# Learned estimates of DFT results for possibly hypothetical materials (not first-principles results)

With ML-DFT-r2SCAN, we obtain for the (130) surface of orthorhombic Cd2BiO2(AsO4) (#36) (from the bulk band edges) an ionisation energy of 6.43 eV. With ML-DFT-HSE06, we obtain for the (001) surface of monoclinic Na2GeO3 (sodium germanate) (#12) (from the bulk band edges) an ionisation energy of 3.64 eV.